Please note that all values here are machine-learned estimates of the indicated method's results, not actual calculations or measurements. Some random noise has been added.

Density functional theory with ML-HSE06 puts the binding energy (cost of moving the two defects far apart, all species neutral) for substitutional N in the first coordination shell of the Ni_Si substitutional defect in silicon at about 1.85 eV.
Note that the ML-r2SCAN+rVV10 work of adhesion (energy per area to part the interface into relaxed surfaces, leaving the impurity where the energy is lower) for Ag(111) deposited over Cl impurities at 1.2e15 cm⁻² on N-ended Ta2N(11-21) (ε-Fe2N structure) (remark: this method has passed no lab check, and failed one on pairs that react) is 1.7 J/m2.
Here the pair binding energy (neutral charge states, negative if unbound) for substitutional Ta next to the F_Si substitutional defect in silicon is given by ML-HSE06 as 2.8 eV.
According to ML-r2SCAN, the dopant segregation energy (best interface site relative to the semiconductor interior, negative if the interface is preferred) for the Pt_i defect at the Ni3Sn4/Ge(110) interface (remark: an idealized interface) equals -1.8 eV.
Question: For Ta at an interstitial site located at the Ge(001)/Ti boundary (remark: an idealized interface), what is the dopant segregation energy (best interface site relative to the semiconductor interior, negative if the interface is preferred) in ML-r2SCAN? Answer: -3.75 eV.
Q: What is the ML-HSE06 attachment energy (one extra neutral interstitial joining a neutral cluster, positive if bound) for the vacancy-dopant cluster SV in silicon after capturing the Cl interstitial? A: 3.8 eV.
The ML-r2SCAN relaxed film-substrate work of separation for the Pd(001)/W2C(111) (ζ-Fe2N structure) junction incorporating 3.1 atoms/nm² of Cl (remark: not checked against measurements) is 1.43 J/m².
With exchange and correlation described by ML-r2SCAN+rVV10, the work of separation for Re(0001) deposited over H at a coverage of 0.58 ML on baddeleyite-type ZrO2(-111) (remark: this method failed a lab check: a work of adhesion's change between two substrates) is about 0.83 J/m2.
Based on ML-r2SCAN, the interfacial work of separation for a layer of Pd(001) on a substrate of SnO2(110) (rutile structure) with 7.0 P atoms per square nanometre sandwiched between them (remark: not checked against measurements) is estimated at about 0.9 J/m2.
What does ML-HSE06 give for the pair binding energy of Cl occupying one C site immediately neighbouring the P-on-Si substitution in SiC (P63mc) (remark: all defects neutral)? 1.19 eV.
ML-HSE06 | a complex of a single Mn interstitial and substitutional Cd at nearest-neighbour separation in Si | binding energy (separated minus paired, all defects neutral) | about 2.1 eV
For a system consisting of a layer of Cd(0001) on a substrate of B-ended CuAl2-type Mo2B(001) with C at a dose of 1.1e15 cm^-2 sandwiched between them (remark: this method has passed no lab check, and failed one on pairs that react), the ML-r2SCAN+rVV10 work of adhesion (energy per area to part the interface into relaxed surfaces, leaving the impurity where the energy is lower) is 0.93 J/m2.
Here the relaxed separation energy per unit area for the Co(0001)/baddeleyite-type HfO2(111) boundary decorated with 4.1e14 F atoms per square centimetre (remark: this method failed a lab check: a work of adhesion's change between two substrates) is given by ML-r2SCAN+rVV10 as 1.0 J/m².
Note on a single F interstitial at the junction of TiGe2 (C54) and Si(111) (remark: an idealized interface): best-site segregation energy (interface minus semiconductor interior) with ML-r2SCAN is -1.22 eV.
Here the neutral-state binding energy for Na at an interstitial site immediately neighbouring substitutional Br on the F site in fluorite CaF2 is given by ML-HSE06 as about 0.03 eV.
